# Properties predicted by machine learning for materials that may not exist (not simulated directly)

Within ML-DFT-HSE06, WSiP₃ [R3̄m] is found to have an estimated band gap of 0.99 eV.

Within ML-DFT-r2SCAN, Sr10RhRu4O20 [I4/m] is found to have an estimated band gap of 0.00 eV.

CuPd(110) on BaF2(110) (fluorite structure) was studied in ML-r2SCAN+rVV10 (remark: this method failed a lab check), where its work of separation equals 0.50 J/m².

Within ML-DFT-r2SCAN, Na₂Pd(NO₂)₄ [Pna2₁] is found to have an electron effective mass of 9.9 electron masses.

Within ML-HSE06 + SOC, a ZnₓCd₁₋ₓSe (x = 0.1875)/InAs₁₋ₓPₓ (x = 0.5625) heterostructure grown on InP(001) (remark: this method failed a lab check) is found to have an electron barrier from the first layer into the second of 0.02 eV.

Sr₂YAl₈Ga₆Ni [P6̄] was studied in ML-DFT-r2SCAN, where its shear modulus equals 46.0 GPa.

a Ge/InₓAl₁₋ₓAs (x = 0.4375) heterostructure grown on InP(001) was studied in ML-HSE06 + SOC (remark: this method failed a lab check), where its hole barrier from the first layer into the second equals 0.97 eV.

The dilute limit of Co doping in Sb [R3̄m] was studied in ML-r2SCAN+rVV10, where its heat of solution from its element equals 1.56 eV.